Estimated by a model fitted to DFT

| Crystal | Theory | Remark | Work of separation per unit area [J/m²] |
|---|---|---|---|
| cubic FeRh(110)/hexagonal MoSe₂(0001) interface | ML-estimated r2SCAN+rVV10 | this method failed a lab check: work of separation | 1.03 |
| cubic Nb(110)/orthorhombic Cr₃C₂(001) interface | ML-estimated r2SCAN+rVV10 | - | 5.34 |